| formula | symmetry | case | theory | remark | result |
|---|---|---|---|---|---|
| triclinic Ag2AsO6V | P-1 | C_{O} defect, growth conditions giving the lowest defect formation energy | ML-r2SCAN with HSE06 band edges | further charges may be stable | defect formation enthalpy with the Fermi energy at midgap 6.42 eV |
| Zn0.8125Mg0.1875O/Zn0.625Mg0.375O heterostructure on a (0001) MgO substrate | - | - | ML-HSE06 with spin–orbit coupling | this method failed a lab check | electron barrier from Mg0.1875Zn0.8125O into Mg0.375Zn0.625O 0.27 eV |
| FrIF6 | R-3 | (11-20) surface | ML-r2SCAN+rVV10 | - | surface energy 0.17 J/m² |
| monoclinic Ag2Li4Sr3 | C2/m | - | ML-r2SCAN | - | enthalpy of formation -0.10 eV/atom |
| triclinic Ni36O40RhZn3 | P-1 | (011) surface plane, from the bulk band edges | ML-r2SCAN | - | E_vac − E_VBM 3.89 eV |
| K4Mo14N21 | R3 | - | ML-PBEsol | - | modulus of rigidity 66 GPa |
| cubic Cs4O12SrU3 | Im-3m | - | ML-r2SCAN | - | r2SCAN electronic dielectric constant 4.22 |
| Zr2Ga on AlGaSb2(001) | - | - | ML-r2SCAN with HSE06 band edges | this method failed a lab check | electron injection barrier 0.48 eV |
| amorphous Si21.7Sc8Sr6.1Ti2.3O53.2N8.7 | - | - | ML-HSE06 | a learned potential made the glass | predicted bandgap energy with band tails included 4.17 eV |
| Fd-3m Ca2Ta2O7(100) with a Pm-3m BaZrO3(110) overlayer | - | - | ML-r2SCAN+rVV10 with HSE06 band edges | - | hole barrier from BaZrO3 into Ca2Ta2O7 -1.27 eV |
| platinum | - | dilute Al impurity | ML-r2SCAN | - | enthalpy of dissolution of the solute from its elemental form -2.96 eV |
| amorphous Ti78B22 oxynitride with 21% N | - | - | ML-r2SCAN | a learned potential made the glass | ε(0) 25.3 |